Machine-learning estimates, not calculations

surrogate r²SCAN+rVV10 gives Bi(0001) in contact with VSi2(0001) (C40 type) (remark: this method has passed no lab check, and failed one on pairs that react) a work of separation of 0.99 J/m².

surrogate r²SCAN+rVV10 gives CuPd(110) in contact with Y-ended YB2(0001) (aluminium diboride type) (remark: this method has passed no lab check, and failed one on pairs that react) a work of separation of 3.64 J/m².

surrogate r²SCAN+rVV10 predicts that I4/m Nb4N5(001) on C2 Ni5Ge3(110) has a work of separation of 2.24 J/m².

surrogate r²SCAN+rVV10 gives Nb3B4(001) (Immm) grown on NiSb2(010) (Pnnm) a work of separation of 2.71 J/m².